formula & space group & method & estimated smallest direct gap including spin–orbit coupling (SOC) [eV] \\
\hline
RhBa$_{4}$AsI$_{2}$ & No. 10 & ML-r²SCAN+rVV10 & 1.23 \\
Ge$_{2}$GaAsTe$_{5}$ & No. 36 & ML-r²SCAN+rVV10 & 0.65 \\